Estimated by a model fitted to DFT

Formula & System & Functional & Remark & +2/+1 level relative to the VBM [eV] \\
\hline
monoclinic Ga2O3 & nearest-neighbor pair of a Ni interstitial and a Zr atom occupying a Ga site & ML-HSE06 & shallow levels aren't counted & 2.78 \\